Within ML-r²SCAN, the (101̄) surface of KBaNbS₄ (potassium barium niobium sulfide) in P2₁/m, No. 11 is found to have a surface energy of 0.20 J/m^2.

Oxygen diffusion via vacancies in Sr₄Hf₃TiO₁₂ (strontium hafnium titanium oxide) in I4mm, No. 107 (ion charge: -2, path: the easiest) was studied in ML-r2SCAN on a learned potential's paths, where its migration energy ΔEm equals 0.64 eV.

Within ML-r2SCAN+rVV10 with HSE06 band edges, Au (001)/Ta₃N₅ (110) is found to have a φBn of 0.60 eV.

C₁₅H₁₂Br₂Se₂O₃ in Cc, No. 9 was studied in ML-HSE, where its predicted band-gap energy equals 3.29 eV.